compound & space group & system & method & result \\
\hline
MgAu2(MoO4)4 & Fdd2 & - & ML-HSE06 & estimated Eg^dir 3.6 eV \\
rhombohedral Ga₄MnMgSe₈ & R3m & - & ML-r2SCAN+rVV10 & C13 35 GPa \\
Ag2SnF6 & P42/mnm & - & ML-HSE06 & reflectance R (hν < Eg) 0.043 \\
tetragonal PdIn₂Zn₃Ti₆ & P4̄ & - & ML-r2SCAN & C44 78 GPa \\
orthorhombic SnCdBa₂Se₅ & Cmc2₁ & - & ML-r2SCAN & Eg (r2SCAN, no SOC) 0.4 eV \\
Pnma CaZrO3(010) on P21/c As2Se3(010) & - & - & ML-r2SCAN+rVV10 with HSE06 band edges & Ec(CaZrO₃) - Ec(As₂Se₃) 2.2 eV \\
rhombohedral Cr₂ZnNiO₈ & R3̄ & - & ML-r2SCAN & electron eff. mass (ab plane) 5 m_0 \\
hexagonal BeO(0001)B/orthorhombic CaSnO₃(010) interface & - & - & ML-r2SCAN+rVV10 with HSE06 band edges & Ec(BeO) - Ec(CaSnO₃) 4.7 eV \\
tetragonal TaHfGe & P4/nmm & neutral Ge vacancy defect, Ge-rich & ML-r2SCAN & unrelaxed formation energy E_f 4.2 eV \\
orthorhombic Sn₂PAl & Pmn2₁ & - & ML-r2SCAN & magnetic moment per atom 0.00 μ_B/atom \\
rhombohedral SrTl₂Te₂ & R3̄m & - & ML-r2SCAN+rVV10 shifted to the HSE06 gap & birefringence (λ = 589 nm) 0.22 \\
monoclinic Pt₆MgCo₂ & C2/m & - & ML-r2SCAN & transport spin polarization Pt 35 % \\
Rb2MgCl4 & I-4 & - & ML-r2SCAN+rVV10 & estimated aV (lowest direct gap) -2.5 eV \\
cubic Sc₂C₃ & I4̄3d & - & ML-r2SCAN & ρ 3.5 g/cm^3 \\
orthorhombic Pb₄GaCs₃ & Pmmn & - & ML-r2SCAN & elastic modulus (E) 15 GPa \\
orthorhombic In₃FeZr & Immm & - & ML-r2SCAN & density of states at the Fermi energy 0.40 per eV per atom \\